About these data: all values are estimated by a machine-learned model of the named method and are neither calculated nor measured. Some random noise has been added.

In the surrogate HSE06 hybrid DFT description of F on Si's site next to interstitial Fe in diamond cubic Si (Fd-3m), the complex binding energy (neutral pair from neutral constituents, energy released on pairing) is 2.7 eV.
For a system consisting of a substitutional bromine impurity neighboring interstitial zirconium in diamond-cubic Ge (Fd-3m), the surrogate HSE06 hybrid DFT association energy (neutral defects, energy cost of separating the pair) is 2.3 eV.
What does surrogate HSE06 hybrid DFT give for the pair binding energy (> 0 is attractive) for neutral defects of interstitial Au next to interstitial Cu in Si2N2O (Cmc21)? about 3.0 eV.
For a system consisting of an overlayer of Ni(001) on Y$_{2}$SiO$_{5}$($\bar{1}$11) (X2 oxyorthosilicate type) with Cl at a coverage of 0.69 ML at the buried interface (remark: this method failed a lab check: a work of adhesion's change between two substrates), the surrogate r2SCAN+rVV10 relaxed separation work (lower of the values for leaving the impurity on the film or on the substrate) is 1.1 J/m^2.
For reference, the surrogate r2SCAN+rVV10 impurity-modified work of separation for a layer of Re(0001) on a substrate of SnO$_{2}$(101) (rutile type) with N at 2/3 monolayer coverage sandwiched between them (remark: this method failed a lab check: a work of adhesion's change between two substrates) is 0.8 J/m^2.
As for the Cd–vacancy pair (Va_{Si}–Cd_{Si}) in Si, the binding energy (positive if they attract) (between neutral defects) with surrogate HSE06 hybrid DFT comes out at 2.68 eV.
Property: binding energy (positive if they attract) (between neutral defects); system: Be on Hf's site next to P on O's site in monoclinic HfO2 (P21/c); surrogate HSE06 hybrid DFT value: 3.6 eV.
According to surrogate r2SCAN meta-GGA, the solute segregation energy (energy with the dopant at its preferred interface site less that with it in the semiconductor) for the Ni_i defect at the interface of SiGe(110) with an overlayer of Gd$_{3}$Si$_{5}$ (AlB2 type with ordered vacancies) (remark: an idealized interface) equals -2.9 eV.
In surrogate HSE06 hybrid DFT, the total binding energy (neutral cluster relative to all its separate neutral parts, positive if bound) associated with the AlBiV cluster in diamond-cubic Ge (Fd-3m) is 2.9 eV.
For reference, the surrogate r2SCAN meta-GGA work of separation (relaxed separated slabs minus the joined interface, per unit area, with the impurity on its preferred side) for Pt(001) deposited over 14.3 atoms/nm² of Zr on SiO$_{2}$(111) (α-cristobalite structure) (remark: not checked against measurements) is about 1.5 J/m^2.
Checked the surrogate r2SCAN meta-GGA relaxed separation energy per unit area for a layer of Bi(0001) on a substrate of NiSi(011) (MnP type) with C at 10.6 atoms per nm² sandwiched between them (remark: not checked against measurements) and got about 0.22 J/m^2.
Surrogate HSE06 hybrid DFT | the (Sc_i–Fe_i) defect complex in tetragonal TiSrO3 | binding energy E_b (energy released on pairing) for neutral defects | 0.4 eV
